Estimates, from a fitted model

# ML-estimated band gap [electron-volts]; ML-estimated heat of formation [eV/atom]
Zn<sub>0.7</sub>Ba<sub>0.3</sub>Rh<sub>2</sub>O<sub>4</sub>: 1.81 -1.3
HgTmRbSe<sub>3</sub>: 2.38 -1.4
Hf<sub>3</sub>Cs<sub>4</sub>S<sub>14</sub>: 2.58 -1.3
Nb<sub>3</sub>Ba<sub>2</sub>RbO<sub>10</sub>: 3.26 -3.0
orthorhombic Ba<sub>0.52</sub>Cu<sub>0.48</sub>MnO<sub>3</sub> (#62): 1.39 -2.1
monoclinic Rb<sub>3</sub>NdP<sub>2</sub>O<sub>8</sub> (#11): 7.10 -2.9
rhombohedral Si<sub>0.02</sub>C<sub>0.98</sub> (#166): 2.92 0.03
Lu0.31Tm0.69VO4: 3.64 -3.2
InP<sub>0.8</sub>Sb<sub>0.2</sub>: 0.91 -0.29
GePdSe3: 1.59 -0.37
AgGa<sub>0.9</sub>Al<sub>0.1</sub>SeS: 2.29 -0.59
BaLa<sub>2</sub>Se<sub>4</sub>: 2.19 -2.3
Ti<sub>4</sub>Pb<sub>2</sub>O<sub>9</sub>Cl<sub>2</sub>: 2.91 -2.6
Sn<sub>2</sub>SbS<sub>1.7</sub>Se<sub>0.3</sub>I<sub>3</sub>: 1.57 -0.40
Cu0.88Ga0.815Si0.136Ge0.034S2: 2.44 -0.73
Hg0.06Cd0.94Se: 1.48 -0.70
CeEr<sub>0.99</sub>B<sub>0.01</sub>S<sub>3</sub>: 1.35 -2.4
KAsP<sub>2</sub>S<sub>6</sub>: 2.82 -0.56
Se<sub>0.12</sub>SnS<sub>0.88</sub>: 1.07 -0.50
triclinic Mo<sub>3</sub>SO<sub>8</sub> (#2): 2.15 -1.8
O0.03C0.97IN: 4.76 0.55
Ca<sub>0.8</sub>Cu<sub>0.2</sub>TiO<sub>3</sub>: 2.31 -3.2
In<sub>1.04</sub>HgGa<sub>0.96</sub>Se<sub>4</sub>: 1.71 -0.58
HfZn3Sb5: 0.48 -0.31
SrLi<sub>4</sub>B<sub>1.9</sub>Sm<sub>0.1</sub>O<sub>6</sub>: 6.40 -2.7
Sb2S2Se0.95Te0.05: 1.33 -0.27
Tl<sub>2</sub>Te<sub>3</sub>O<sub>12</sub>: 2.49 -1.0
Si1.8Sn0.2H6S: 4.96 -0.10
Cr<sub>8</sub>Sr<sub>10</sub>B<sub>12</sub>F<sub>41</sub>: 2.86 -3.1
Cr<sub>4</sub>CsNiS<sub>8</sub>: 0.78 -0.9
GePbS<sub>0.9</sub>Se<sub>2.1</sub>: 1.77 -0.43
Cd<sub>2</sub>K<sub>3</sub>Cs<sub>8</sub>P<sub>3</sub>Cl<sub>24</sub>: 3.62 -1.7